Neural-network predictions for real and hypothetical materials (not first-principles results):

Compound  Theory  Remark  Work of separation [J m⁻²]
film of Cu(100) [Fm3̄m] on Hf₃AlN(001) [Cmcm]  ML-r2SCAN+rVV10  this method failed a lab check  3.38
film of Re(101̄1) [P6₃/mmc] on Mg₂V₂O₇(001) [P1̄]  ML-r2SCAN+rVV10  this method failed a lab check  1.79